Estimated by a model fitted to DFT

surrogate HSE06 gives a defect pair of fluorine substituting for oxygen and beryllium substituting for hafnium in ferroelectric orthorhombic HfO$_2$ a binding energy (($\mathrm{Be_{Hf}}$–$\mathrm{F_{O}}$)$^{2+}$ from $\mathrm{Be_{Hf}}^{+}$ + $\mathrm{F_{O}}^{+}$, energy released on pairing) of 0.53 eV.

ML-predicted HSE06 gives a defect pair of a copper interstitial and phosphorus substituting for oxygen in α-quartz SiO$_2$ (P3$_2$21) (remark: shallow levels aren't counted) an E(3+/2+) - E$_{VBM}$ of 0.73 eV.